Estimated by a model fitted to DFT

| Formula | Case | Method | Long-range migration barrier [eV] |
|---|---|---|---|
| SiC | As(i) [+1], 4H | ML-predicted r2SCAN | 2.35 |